| compound | symmetry | method | remark | result |
|---|---|---|---|---|
| IP₇ | P2₁/c | ML-r²SCAN | - | hole density-of-states effective mass 1.9 m_e |
| LaRu₂Sn₂ | P4/nmm | ML-r²SCAN | - | elastic modulus (E) 79 GPa |
| LaMg2Zn2B | P4/mmm | ML-r²SCAN | - | reflectivity (450 nm) 57 % |
| AlCa₂NbO₆ | Pc | ML-r²SCAN shifted to the HSE06 gap | - | direct absorption edge (α = 10 μm⁻¹) 5.4 eV |
| O₂PtSn₆ | P3̄m1 | ML-r²SCAN | probably metallic, and in good metals electrons carry most of the heat | minimum lattice contribution to the thermal conductivity 0.50 W m⁻¹ K⁻¹ |
| Hf₁₆In₁₅Pt₁₇ | I4̄3m | ML-r²SCAN | - | elastic modulus (E) 154 GPa |
| Cd₂H₇N₅O₄ | P2₁/c | ML-r²SCAN + spin-orbit coupling | - | spin splitting of the conduction band 0 meV |
| FKSe₂U | P2₁/m | ML-r²SCAN+rVV10 | - | maximum sphere-projected spin moment 1.7 μB |